Learned estimates of DFT results for materials that may not exist.

ML-HSE06 gives the (11-20) facet of BaCd6O17P4 (R-3m, rhombohedral) (from the bulk band edges) an ionisation energy of 6.77 eV.